Estimated by a model fitted to DFT

2H-WS2, rhenium atom occupying a tungsten site paired with a vacant sulfur site by estimated HSE06 -> binding energy of the -1 complex 0.91 eV
zinc-blende SiGe (F-43m), interstitial Cu immediately neighbouring a vacancy left by a missing Ge atom, an ordered alloy by ML-HSE06 -> binding energy (positive if they attract) (v_Ge(-3) + Cu_i(+1) → v_Ge–Cu_i(-2)) 2.32 eV
beta-Ga2O3 (C2/m), interstitial O directly beside N substituting for O by ML-HSE06 -> binding energy (Fermi level at the host's own trapped hole's level) 0.49 eV
4H-SiC, P replacing a C atom paired with Sn at a C site by ML-estimated HSE06 (remark: shallow levels aren't counted) -> CBM-referenced depth of ε(+2/+1) 2.69 eV